Estimated by a model fitted to DFT

{"formula": "ZrW2(100) (Fd-3m)/NdGa2(10-12) (P6/mmm) stack", "xc": "ML-estimated r2SCAN+rVV10", "work per unit area to separate the interface into two free surfaces [J/m²]": 3.62}
{"formula": "I4/mcm V5Si3(100) on Fm-3m LaBi(100)", "xc": "ML-estimated r2SCAN+rVV10", "work per unit area to separate the interface into two free surfaces [J/m²]": 2.3}
{"formula": "Pm-3m CsPbBr3(100) on Pm-3m CsAu(110)", "xc": "ML-estimated r2SCAN+rVV10", "work per unit area to separate the interface into two free surfaces [J/m²]": 0.6}
{"formula": "Hf(10-11) (P6_3/mmc)/RbLaS2(10-11) (R-3m) stack", "xc": "ML-estimated r2SCAN+rVV10", "remark": "this method failed a lab check: work of separation", "work per unit area to separate the interface into two free surfaces [J/m²]": 1.25}
{"formula": "CaSe(100) (Fm-3m)/Li3NbO4(100) (I-43m) stack", "xc": "ML-estimated r2SCAN+rVV10", "work per unit area to separate the interface into two free surfaces [J/m²]": 0.54}
{"formula": "Hf5Si3(0001) (P6_3/mcm)/WN(10-12) (P-6m2) stack", "xc": "ML-estimated r2SCAN+rVV10", "work per unit area to separate the interface into two free surfaces [J/m²]": 4.27}
{"formula": "Ti2AlN(0001) (P6_3/mmc)/ScN(100) (Fm-3m) stack", "xc": "ML-estimated r2SCAN+rVV10", "remark": "this method failed a lab check: work of separation", "work per unit area to separate the interface into two free surfaces [J/m²]": 2.19}
{"formula": "Ag(111) (Fm-3m)/ScAl3(100) (Pm-3m) stack", "xc": "ML-estimated r2SCAN+rVV10", "work per unit area to separate the interface into two free surfaces [J/m²]": 2.29}
{"formula": "Fddd TiSi2(010) on Pm-3m LuPd(110)", "xc": "ML-estimated r2SCAN+rVV10", "work per unit area to separate the interface into two free surfaces [J/m²]": 2.66}
{"formula": "NbSe2(0001) (P6_3/mmc)/Y5Ge3(10-10) (P6_3/mcm) stack", "xc": "ML-estimated r2SCAN+rVV10", "work per unit area to separate the interface into two free surfaces [J/m²]": 2.44}
{"formula": "P6/mmm ScB2(11-20) on P63/mmc Tc(0001)", "xc": "ML-estimated r2SCAN+rVV10", "work per unit area to separate the interface into two free surfaces [J/m²]": 4.73}
{"formula": "Co(111) (Fm-3m)/TaB2(10-12) (P6/mmm) stack", "xc": "ML-estimated r2SCAN+rVV10", "work per unit area to separate the interface into two free surfaces [J/m²]": 4.11}